an ML model of a dielectric-dependent hybrid + spin-orbit coupling gives a Bi0.5La0.5InO3/Y0.5La0.5LuO3 heterostructure on a (001) SrTiO3 substrate (remark: this method failed a lab check) a CBM of La0.5Y0.5LuO3 relative to La0.5Bi0.5InO3 of 2.3 eV.
an ML model of a dielectric-dependent hybrid + spin-orbit coupling predicts that a β-Al1.5In0.25Ga0.25O3/β-Al0.25In0.25Ga1.5O3 heterostructure on a (001) β-Ga2O3 substrate (remark: this method failed a lab check) has a CBM of β-Al0.25In0.25Ga1.5O3 relative to β-Al1.5In0.25Ga0.25O3 of -0.8 eV.
an ML model of a dielectric-dependent hybrid + spin-orbit coupling gives a Sr0.5Pb0.5Hf0.75Sn0.25O3/KTaO3 heterostructure on a (001) SrTiO3 substrate (remark: this method failed a lab check) a CBM of KTaO3 relative to Sr0.5Pb0.5Hf0.75Sn0.25O3 of -1.3 eV.
an ML model of a dielectric-dependent hybrid + spin-orbit coupling predicts that SrZr0.5Hf0.5O3/LaSc0.25Lu0.75O3 on NaNbO3(001) (remark: this method failed a lab check) has a CBM of LaSc0.25Lu0.75O3 relative to SrZr0.5Hf0.5O3 of 1.3 eV.
an ML model of a dielectric-dependent hybrid + spin-orbit coupling predicts that BiYO3/BaZr0.75Sn0.25O3 on LaScO3(001) (remark: this method failed a lab check) has a CBM of BaZr0.75Sn0.25O3 relative to BiYO3 of 0.7 eV.
an ML model of a dielectric-dependent hybrid + spin-orbit coupling gives KNbO3/PbZrO3 on Ca0.5Pb0.5SnO3(001) (remark: this method failed a lab check) a CBM of PbZrO3 relative to KNbO3 of 1.3 eV.
an ML model of a dielectric-dependent hybrid + spin-orbit coupling gives a Bi0.5La0.5GaO3/NaSbO3 heterostructure on a (001) KNbO3 substrate (remark: this method failed a lab check) a CBM of NaSbO3 relative to La0.5Bi0.5GaO3 of -2.4 eV.
an ML model of a dielectric-dependent hybrid + spin-orbit coupling predicts that a BaGe0.25Hf0.75O3/BiScO3 heterostructure on a (001) SrSnO3 substrate (remark: this method failed a lab check) has a CBM of BiScO3 relative to BaHf0.75Ge0.25O3 of -1.3 eV.
an ML model of a dielectric-dependent hybrid + spin-orbit coupling gives a LaIn0.75Al0.25O3/CaHfO3 heterostructure on a (001) KTaO3 substrate (remark: this method failed a lab check) a CBM of CaHfO3 relative to LaAl0.25In0.75O3 of 0.7 eV.
an ML model of a dielectric-dependent hybrid + spin-orbit coupling predicts that a Ba0.5Ca0.5Hf0.25Sn0.75O3/Pb0.5Ca0.5SnO3 heterostructure on a (001) PrScO3 substrate (remark: this method failed a lab check) has a CBM of Ca0.5Pb0.5SnO3 relative to Ba0.5Ca0.5Hf0.25Sn0.75O3 of -0.5 eV.
an ML model of a dielectric-dependent hybrid + spin-orbit coupling predicts that a BaTi0.5Sn0.5O3/LaScO3 heterostructure on a (001) SrTiO3 substrate (remark: this method failed a lab check) has a CBM of LaScO3 relative to BaSn0.5Ti0.5O3 of 1.5 eV.
an ML model of a dielectric-dependent hybrid + spin-orbit coupling predicts that a K0.5Ag0.5Nb0.75Sb0.25O3/NaNbO3 heterostructure on a (001) SrTiO3 substrate (remark: this method failed a lab check) has a CBM of NaNbO3 relative to K0.5Ag0.5Nb0.75Sb0.25O3 of 0.2 eV.
an ML model of a dielectric-dependent hybrid + spin-orbit coupling gives a BaTi0.5Hf0.5O3/NaSbO3 heterostructure on a (001) KNbO3 substrate (remark: this method failed a lab check) a CBM of NaSbO3 relative to BaHf0.5Ti0.5O3 of -2.0 eV.
an ML model of a dielectric-dependent hybrid + spin-orbit coupling predicts that KNb0.5Sb0.5O3/YLuO3 on PrScO3(001) (remark: this method failed a lab check) has a CBM of YLuO3 relative to KNb0.5Sb0.5O3 of 2.7 eV.
an ML model of a dielectric-dependent hybrid + spin-orbit coupling gives LaSc0.75In0.25O3/PbHf0.25Ti0.75O3 on SrHfO3(001) (remark: this method failed a lab check) a CBM of PbHf0.25Ti0.75O3 relative to LaSc0.75In0.25O3 of -2.9 eV.
an ML model of a dielectric-dependent hybrid + spin-orbit coupling predicts that β-In0.25Ga1.75O3/β-Sc2O3 on β-Al1.5Ga0.5O3(−201) (remark: this method failed a lab check) has a CBM of β-Sc2O3 relative to β-In0.25Ga1.75O3 of 1.5 eV.
an ML model of a dielectric-dependent hybrid + spin-orbit coupling predicts that LaAl0.5Sc0.5O3/SrHf0.25Sn0.75O3 on BaZr0.5Sn0.5O3(001) (remark: this method failed a lab check) has a CBM of SrHf0.25Sn0.75O3 relative to LaAl0.5Sc0.5O3 of -1.6 eV.
an ML model of a dielectric-dependent hybrid + spin-orbit coupling predicts that AgTaO3/PbTiO3 on PbHfO3(001) (remark: this method failed a lab check) has a CBM of PbTiO3 relative to AgTaO3 of -0.4 eV.
an ML model of a dielectric-dependent hybrid + spin-orbit coupling gives a β-AlGa0.75In0.25O3/β-Ga2O3 heterostructure on a (−201) β-AlIn0.25Ga0.75O3 substrate (remark: this method failed a lab check) a CBM of β-Ga2O3 relative to β-AlIn0.25Ga0.75O3 of -0.6 eV.
an ML model of a dielectric-dependent hybrid + spin-orbit coupling predicts that β-Al0.75Ga1.25O3/β-Al1.25In0.5Ga0.25O3 on β-Ga2O3(−201) (remark: this method failed a lab check) has a CBM of β-Al1.25In0.5Ga0.25O3 relative to β-Al0.75Ga1.25O3 of 0.1 eV.
an ML model of a dielectric-dependent hybrid + spin-orbit coupling gives a β-Ga0.5Al1.5O3/β-Ga1.25Al0.75O3 heterostructure on a (−201) β-In0.5Ga1.5O3 substrate (remark: this method failed a lab check) a CBM of β-Al0.75Ga1.25O3 relative to β-Al1.5Ga0.5O3 of -0.6 eV.
an ML model of a dielectric-dependent hybrid + spin-orbit coupling gives a BiGaO3/Y0.5La0.5AlO3 heterostructure on a (001) GdScO3 substrate (remark: this method failed a lab check) a CBM of La0.5Y0.5AlO3 relative to BiGaO3 of 2.4 eV.
an ML model of a dielectric-dependent hybrid + spin-orbit coupling predicts that a β-Ga1.75Al0.25O3/β-Ga2O3 heterostructure on a (−201) β-AlIn0.25Ga0.75O3 substrate (remark: this method failed a lab check) has a CBM of β-Ga2O3 relative to β-Al0.25Ga1.75O3 of -0.2 eV.
an ML model of a dielectric-dependent hybrid + spin-orbit coupling predicts that LaAl0.75Sc0.25O3/LaAlO3 on SrTi0.25Ge0.75O3(001) (remark: this method failed a lab check) has a CBM of LaAlO3 relative to LaAl0.75Sc0.25O3 of -0.5 eV.
an ML model of a dielectric-dependent hybrid + spin-orbit coupling gives an Y0.5La0.5InO3/Bi0.5La0.5ScO3 heterostructure on a (001) BaSnO3 substrate (remark: this method failed a lab check) a CBM of La0.5Bi0.5ScO3 relative to La0.5Y0.5InO3 of -0.2 eV.
an ML model of a dielectric-dependent hybrid + spin-orbit coupling predicts that a Ca0.5Sr0.5TiO3/KSb0.5Ta0.5O3 heterostructure on a (001) PbHf0.75Sn0.25O3 substrate (remark: this method failed a lab check) has a CBM of KTa0.5Sb0.5O3 relative to Sr0.5Ca0.5TiO3 of 0.5 eV.
an ML model of a dielectric-dependent hybrid + spin-orbit coupling gives a LaScO3/BaSnO3 heterostructure on a (001) La0.5Y0.5Al0.5Lu0.5O3 substrate (remark: this method failed a lab check) a CBM of BaSnO3 relative to LaScO3 of -3.3 eV.
an ML model of a dielectric-dependent hybrid + spin-orbit coupling predicts that β-Al0.75In0.5Ga0.75O3/β-Al1.5In0.25Ga0.25O3 on β-AlGaO3(001) (remark: this method failed a lab check) has a CBM of β-Al1.5In0.25Ga0.25O3 relative to β-Al0.75In0.5Ga0.75O3 of 0.9 eV.
an ML model of a dielectric-dependent hybrid + spin-orbit coupling gives a β-Al1.25In0.5Ga0.25O3/β-In0.5Al0.5GaO3 heterostructure on a (−201) β-Al0.75Ga1.25O3 substrate (remark: this method failed a lab check) a CBM of β-Al0.5In0.5GaO3 relative to β-Al1.25In0.5Ga0.25O3 of -0.5 eV.
an ML model of a dielectric-dependent hybrid + spin-orbit coupling gives a NaSbO3/Pb0.5Ca0.5HfO3 heterostructure on a (001) SrTiO3 substrate (remark: this method failed a lab check) a CBM of Ca0.5Pb0.5HfO3 relative to NaSbO3 of 2.8 eV.
an ML model of a dielectric-dependent hybrid + spin-orbit coupling predicts that a KTaO3/LaLu0.5Al0.5O3 heterostructure on a (001) KTaO3 substrate (remark: this method failed a lab check) has a CBM of LaAl0.5Lu0.5O3 relative to KTaO3 of 3.1 eV.
an ML model of a dielectric-dependent hybrid + spin-orbit coupling gives SrZrO3/Ba0.5Pb0.5HfO3 on SrSnO3(001) (remark: this method failed a lab check) a CBM of Ba0.5Pb0.5HfO3 relative to SrZrO3 of -0.8 eV.